Estimates, from a fitted model

# ML-estimated mean atomic volume [Å³]; ML-estimated bulk modulus [GPa]; ML-estimated Debye temperature [kelvin]; ML-estimated heat of formation [eV/atom]
monoclinic BrC2O3 [C2/c]: 15.83 9.8 210 -0.89
GeP4SnZn2: 21.3 76 400 -0.29
Ca3I2Si: 32.9 27.6 240 -1.29
RbCl0.95Br0.05O4: 16.92 17.8 210 -0.71
F6HfTl2: 17.40 25.4 150 -3.04
Cr2InLiO8: 13.44 47.0 360 -1.81
Nb2O13PdSbY3: 12.72 154 460 -2.89
K2Mn3O18Si12: 14.25 86 510 -2.58
EuLaS6Sr2: 25.3 58 250 -2.19
Nb4RhZn: 16.67 195 350 -0.22
AlH5CNCl2O2: 12.84 14.9 290 -1.12
EuO8Rb3V2: 17.48 52 290 -2.70
GaH7Sr2: 12.19 34.1 380 -0.38
orthorhombic Ho3OSi [Pnma]: 20.0 101 320 -1.67
B7Br3Fe: 14.02 53 380 -0.35
Rb5Mo21Se23: 23.8 31.9 190 -0.74
B14Ge19La15: 19.59 92 350 -0.71
Fe2O13Sr2Ti4: 11.46 160 540 -2.98
YPd0.05Ni3.95In: 14.64 139 330 -0.42
Sr2BeAl2ZnF14: 12.14 64 400 -3.75
CaMnNiH4: 10.20 59 460 -0.37
Gd6Mg23V: 25.0 42.8 280 -0.09
CoF6H12N2Se4: 11.13 21.4 260 -0.91
CuV3: 13.41 173 430 0.00